Throughout this document, values are a machine-learned model's estimates of what the named functional would produce, not calculations or measurements. Some random noise has been added.

The binding energy that ML-predicted HSE06 assigns to a pair of adjacent defects in silicon comprising a substitutional N atom and Ag occupying one Si site (remark: all defects neutral) is 2.54 eV.
In this work, the binding energy (separated minus paired, all defects neutral) for the Al interstitial and Y substituting for Si on neighbouring sites in Si at the ML-predicted HSE06 level is 2.7 eV.
The ML-predicted HSE06 value of the pair stabilization energy (energy saved by combining two neutral defects into a neutral complex) for the 1NN complex of an extra Zr atom between lattice sites with an interstitial Ti atom in silicon is about 1.47 eV.
For the interstitial binding energy (relative to the existing neutral cluster and a distant neutral interstitial, positive if bound) for interstitial Pd added to a monovacancy with three Se substituted in its first shell in Ge, the ML-predicted HSE06 value is 1.6 eV.
Note on SiGe (F-43m) containing a single B interstitial and substitutional O on the Ge site as nearest neighbours: complex binding energy (sum of the two neutral formation energies minus that of the neutral pair) with ML-predicted HSE06 is 4.3 eV.
For the attachment energy (one extra neutral interstitial joining a neutral cluster, positive if bound) for a complex of one vacancy and one As on adjoining lattice sites in Si after capturing interstitial Mn, the ML-predicted HSE06 value is 4.0 eV.
For a pair of adjacent defects in Ge (Fd-3m) comprising substitutional Ca and interstitial Zn (remark: all defects neutral), the binding energy expected from ML-predicted HSE06 is 2.3 eV.
Question: For the Ni_i defect bound to a single N4V defect in germanium, what is the incremental binding energy (separate cluster and interstitial minus the combined complex, all neutral) in ML-predicted HSE06? Answer: 0.7 eV.
[ML-predicted HSE06] The binding energy (energy released when two neutral defects form a neutral pair) for a single Pd interstitial as a nearest neighbour of the Al_i defect in Ge (Fd-3m) is 0.7 eV.
ML-predicted HSE06 puts the pair binding strength (energy by which the neutral pair lies below its separate neutral constituents) for a single Ga atom replacing Ge as a nearest neighbour of Br substituting for Si in SiGe, ordered as zinc blende (the real alloy is random) at 1.7 eV.
The predicted interstitial trapping energy for the vacancy-dopant cluster Ga3V in Ge (Fd-3m) after capturing a single Nb interstitial (remark: all defects neutral), using ML-predicted HSE06, is 2.6 eV.
For a system consisting of a complex of one vacancy and four Te on adjoining lattice sites in Si after capturing a single Au interstitial, the ML-predicted HSE06 trap binding energy (last interstitial only, all species neutral, positive if trapped) is 1.0 eV.
For the vacancy-dopant cluster Ge4V in Si (Fd-3m) after capturing an interstitial Al atom, the neutral-interstitial binding energy at the ML-predicted HSE06 level of theory is 5.5 eV.
For the pair binding energy (neutral charge states, negative if unbound) for a complex of interstitial Ta and one Ru atom in an interstitial position at nearest-neighbour separation in Ge (Fd-3m), the ML-predicted HSE06 value is 1.9 eV.
